Learned estimates of DFT results for materials that may not exist (not simulated directly)

Crystal  Theory  Remark  Estimated optical band gap Eg from the Tauc plot [eV]
amorphous Ti49Ga25U20Ba6 oxide  ML-r2SCAN with HSE06's shift  a learned potential made the glass; this method failed a lab check  3.98
amorphous Y51Ta49 oxide  ML-r2SCAN with HSE06's shift  a learned potential made the glass; this method failed a lab check  4.98
glassy Hf-Sr-O (cation ratio Hf:Sr = 94:6)  ML-r2SCAN with HSE06's shift  a learned potential made the glass; this method failed a lab check  5.49
amorphous silicon potassium calcium oxide (K/(Si+K+Ca) = 0.24, Ca/(Si+K+Ca) = 0.03)  ML-r2SCAN with HSE06's shift  a learned potential made the glass; this method failed a lab check  6.37
amorphous phosphorus silicon hafnium oxide (Si/(P+Si+Hf) = 0.21, Hf/(P+Si+Hf) = 0.04)  ML-r2SCAN with HSE06's shift  a learned potential made the glass; this method failed a lab check  7.08
amorphous Ge29As20S36Te15  ML-r2SCAN with HSE06's shift  a learned potential made the glass; this method failed a lab check  1.07
amorphous titanium hafnium magnesium oxide (Hf/(Ti+Hf+Mg) = 0.37, Mg/(Ti+Hf+Mg) = 0.06)  ML-r2SCAN with HSE06's shift  a learned potential made the glass; this method failed a lab check  4.17
amorphous titanium aluminum tantalum oxide (Al/(Ti+Al+Ta) = 0.27, Ta/(Ti+Al+Ta) = 0.11)  ML-r2SCAN with HSE06's shift  a learned potential made the glass; this method failed a lab check  4.14
a-Te-S-As-Ge (28 at.% S, 19 at.% As and 9 at.% Ge, balance Te)  ML-r2SCAN with HSE06's shift  a learned potential made the glass; this method failed a lab check  0.90
amorphous aluminum lanthanum tungsten indium oxide (La/(Al+La+W+In) = 0.27, W/(Al+La+W+In) = 0.15, In/(Al+La+W+In) = 0.08)  ML-r2SCAN with HSE06's shift  a learned potential made the glass; this method failed a lab check  4.52
a-SiPON (18.9 at.% Si, 14.3 at.% P, 53.5 at.% O and 13.4 at.% N)  ML-r2SCAN with HSE06's shift  a learned potential made the glass; this method failed a lab check  6.06
amorphous Si55Ca45 oxide  ML-r2SCAN with HSE06's shift  a learned potential made the glass; this method failed a lab check  6.39